Estimates for ideal, clean interfaces

surrogate r²SCAN+rVV10 predicts that cubic ScNiSb(110) on a monoclinic Cu<sub>2</sub>SiSe<sub>3</sub>(010) substrate has a work of separation of 1.52 J/m^2.
surrogate r²SCAN+rVV10 gives cubic Mo(111) on an orthorhombic SnS(100) substrate (remark: this method failed a lab check: work of separation) a work of separation of 2.55 J/m^2.
surrogate r²SCAN+rVV10 gives hexagonal WC(10-11) on a cubic YRh<sub>2</sub>(100) substrate a work of separation of 3.86 J/m^2.
surrogate r²SCAN+rVV10 gives cubic AcH<sub>2</sub>(110) on a hexagonal Ba<sub>4</sub>Ta<sub>2</sub>O<sub>9</sub>(0001) substrate (remark: this method failed a lab check: work of separation) a work of separation of 0.93 J/m^2.
surrogate r²SCAN+rVV10 gives rhombohedral LaCuO<sub>3</sub>(01-12) on an orthorhombic Bi<sub>2</sub>GeO<sub>5</sub>(110) substrate (remark: this method failed a lab check: work of separation) a work of separation of 1.1 J/m^2.
surrogate r²SCAN+rVV10 gives tetragonal Mn<sub>2</sub>Au(110) on a trigonal Ge<sub>2</sub>As<sub>2</sub>Te<sub>5</sub>(0001) substrate (remark: this method failed a lab check: work of separation) a work of separation of 1.12 J/m^2.
surrogate r²SCAN+rVV10 gives cubic Fe(110) on a cubic ThTe(111) substrate a work of separation of 2.72 J/m^2.
surrogate r²SCAN+rVV10 gives orthorhombic Si<sub>2</sub>CN<sub>4</sub>(100) on an orthorhombic Sr<sub>3</sub>GeO(010) substrate a work of separation of 1.66 J/m^2.
surrogate r²SCAN+rVV10 gives P6/mmm YCu5(10-10) on Pnma TiSi(210) a work of separation of 2.62 J/m^2.
surrogate r²SCAN+rVV10 gives hexagonal Hf(0001) on a hexagonal AlB<sub>2</sub>(0001) substrate a work of separation of 5.77 J/m^2.
surrogate r²SCAN+rVV10 predicts that Pm-3n Nb3Sn(100) on Pcca BiGaO3(001) (remark: this method failed a lab check: work of separation) has a work of separation of 2.16 J/m^2.
surrogate r²SCAN+rVV10 predicts that cubic Pd(100) on a cubic Pt(100) substrate has a work of separation of 4.62 J/m^2.
surrogate r²SCAN+rVV10 predicts that trigonal NiTe<sub>2</sub>(0001) on a cubic ScPt<sub>3</sub>(100) substrate has a work of separation of 2.11 J/m^2.
surrogate r²SCAN+rVV10 gives hexagonal ZrTe(10-11) on a cubic YAg(100) substrate a work of separation of 2.25 J/m^2.
surrogate r²SCAN+rVV10 predicts that tetragonal TiAl(110) on a tetragonal CuInSe<sub>2</sub>(110) substrate (remark: this method failed a lab check: work of separation) has a work of separation of 1.65 J/m^2.
surrogate r²SCAN+rVV10 gives I4/mmm Pa(110) on Fm-3m TbN(100) (remark: this method failed a lab check: work of separation) a work of separation of 3.02 J/m^2.
surrogate r²SCAN+rVV10 gives Ga(010) on B-ended AlB2(0001) (aluminium diboride structure) (remark: this method has passed no lab check, and failed one on pairs that react) a work of separation of 2.05 J/m^2.
surrogate r²SCAN+rVV10 gives orthorhombic AuSn<sub>4</sub>(010) on a cubic Ni(100) substrate a work of separation of 2.91 J/m^2.
surrogate r²SCAN+rVV10 gives trigonal Ti<sub>2</sub>O(01-11) on a tetragonal NbP(101) substrate a work of separation of 3.09 J/m^2.
surrogate r²SCAN+rVV10 predicts that CuZn(110) on N-ended Ta2N(11−21) (ε-Fe2N structure) (remark: this method has passed no lab check, and failed one on pairs that react) has a work of separation of 2.02 J/m^2.
surrogate r²SCAN+rVV10 predicts that hexagonal Cr<sub>2</sub>AlC(0001) on a trigonal Co<sub>2</sub>AlSi<sub>2</sub>(0001) substrate has a work of separation of 4.69 J/m^2.
surrogate r²SCAN+rVV10 gives tetragonal YSi<sub>2</sub>(001) on a cubic InTe(111) substrate a work of separation of 1.07 J/m^2.
surrogate r²SCAN+rVV10 gives Li(110) on Al2SiO5(101) (andalusite structure) (remark: this method failed a lab check: a work of adhesion's change between two substrates) a work of separation of 1.59 J/m^2.
surrogate r²SCAN+rVV10 predicts that cubic Nb<sub>3</sub>Au(100) on a tetragonal Ca<sub>3</sub>BN<sub>3</sub>(110) substrate (remark: this method failed a lab check: work of separation) has a work of separation of 2.31 J/m^2.